# Predictions of a model fitted to DFT for materials that may not exist

We ran ML-r²SCAN+rVV10 on non-crystalline 56Ga<sub>2</sub>O<sub>3</sub>–44Al<sub>2</sub>O<sub>3</sub> (mol%) (remark: a learned potential made the glass) and found that its formation energy relative to the pure elements is -2.5 eV atom⁻¹.

When non-crystalline 67.9ZnO–28.2In<sub>2</sub>O<sub>3</sub>–3.8GeO<sub>2</sub> (mol%) is calculated with ML-r²SCAN+rVV10 (remark: a learned potential made the glass), the formation energy relative to the pure elements is -1.7 eV atom⁻¹.

When amorphous Ta41Sr35Hf21Si3 oxide is calculated with ML-r²SCAN+rVV10 (remark: a learned potential made the glass), the formation energy relative to the pure elements is -3.3 eV atom⁻¹.

We ran ML-r²SCAN+rVV10 on amorphous Si23Te60Se17 (remark: a learned potential made the glass) and found that its formation energy relative to the pure elements is -0.1 eV atom⁻¹.

When non-crystalline 69ZnO–19ZrO<sub>2</sub>–12SnO<sub>2</sub> (mol%) is calculated with ML-r²SCAN+rVV10 (remark: a learned potential made the glass), the formation energy relative to the pure elements is -2.1 eV atom⁻¹.

We ran ML-r²SCAN+rVV10 on amorphous Ta40Nb26Ti22Zr12 oxide (remark: a learned potential made the glass) and found that its formation energy relative to the pure elements is -3.1 eV atom⁻¹.

We ran ML-r²SCAN+rVV10 on non-crystalline Fe<sub>12</sub>Ge<sub>6</sub>Te<sub>39</sub>Sb<sub>43</sub> (remark: a learned potential made the glass) and found that its formation energy relative to the pure elements is 0.0 eV atom⁻¹.

We ran ML-r²SCAN on a-Fe<sub>59</sub>Mo<sub>29</sub>Sn<sub>12</sub> (remark: a learned potential made the glass) and found that its formation energy relative to the pure elements is 0.3 eV atom⁻¹.

When non-crystalline Ge<sub>30</sub>As<sub>20</sub>Se<sub>50</sub> is calculated with ML-r²SCAN+rVV10 (remark: a learned potential made the glass), the formation energy relative to the pure elements is -0.1 eV atom⁻¹.

We ran ML-r²SCAN+rVV10 on non-crystalline 83.9SiO<sub>2</sub>–7.5Na<sub>2</sub>O–8.6ZrO<sub>2</sub> (mol%) (remark: a learned potential made the glass) and found that its formation energy relative to the pure elements is -3.0 eV atom⁻¹.

We ran ML-r²SCAN+rVV10 on amorphous Sb14Sn5Te81 (remark: a learned potential made the glass) and found that its formation energy relative to the pure elements is 0.1 eV atom⁻¹.

When non-crystalline Ge<sub>0.57</sub>Si<sub>0.43</sub>O<sub>1.042</sub>N<sub>0.639</sub> is calculated with ML-r²SCAN+rVV10 (remark: a learned potential made the glass), the formation energy relative to the pure elements is -1.6 eV atom⁻¹.

When amorphous Fe44Lu33Y13La10 oxide is calculated with ML-r²SCAN+rVV10 (remark: a learned potential made the glass), the formation energy relative to the pure elements is -3.1 eV atom⁻¹.

We ran ML-r²SCAN+rVV10 on non-crystalline 63.9SiO<sub>2</sub>–27.9Ta<sub>2</sub>O<sub>5</sub>–4.8La<sub>2</sub>O<sub>3</sub>–3.4Al<sub>2</sub>O<sub>3</sub> (mol%) (remark: a learned potential made the glass) and found that its formation energy relative to the pure elements is -3.1 eV atom⁻¹.

We ran ML-r²SCAN+rVV10 on non-crystalline As<sub>48</sub>Sb<sub>12</sub>Sn<sub>14</sub>Ge<sub>26</sub> (remark: a learned potential made the glass) and found that its formation energy relative to the pure elements is 0.1 eV atom⁻¹.

When a-Co<sub>64</sub>P<sub>36</sub> is calculated with ML-r²SCAN (remark: a learned potential made the glass), the formation energy relative to the pure elements is -0.3 eV atom⁻¹.